Estimated by a model fitted to DFT

ML-HSE06 hybrid DFT predicts that a tantalum–copper defect pair (Ta_Hf–Cu_i) in ferroelectric orthorhombic HfO2 has an association energy ((Ta_Hf–Cu_i)•• formed from Ta_Hf• + Cu_i•, positive if bound) of 0.13 eV.
ML-estimated HSE06 hybrid DFT predicts that a carbon–manganese defect pair (CO–MnAl) in α-Al2O3 has an association energy ((C_O–Mn_Al)•••• formed from C_O••• + Mn_Al•, positive if bound) of 0.95 eV.
ML-estimated r2SCAN meta-GGA gives vacancy-assisted diffusion of substitutional iodine on silicon sites in 3C-SiC (net charge 0) a migration barrier of 4.32 eV.